Q: What does ML-r2SCAN+rVV10 give for amorphous Al₀.₃₅Sr₀.₃Si₀.₂K₀.₁₅O₁.₃ (remark: a learned potential made the glass)?
A: The density (d) is 3.2 g cm⁻³.

Q: What does ML-r2SCAN+rVV10 give for amorphous Ag43Ba30Ga27 oxide (remark: a learned potential made the glass)?
A: The density (d) is 6.1 g cm⁻³.

Task: estimate the ML-r2SCAN+rVV10 result for amorphous Zr82Al18 oxide (remark: a learned potential made the glass).
Answer: density (d) 5.2 g cm⁻³

Q: What does ML-r2SCAN+rVV10 give for amorphous aluminum zirconium oxynitride (Al₀.₉Zr₀.₁O₀.₇₅₉N₀.₅₂₇) (remark: a learned potential made the glass)?
A: The density (d) is 3.4 g cm⁻³.